## CaCuGa (space group Pnma)
ML-r²SCAN results
shear modulus: 29 GPa

## TcF6 (space group Pnma)
ML-HSE results
predicted bandgap energy: 1.7 eV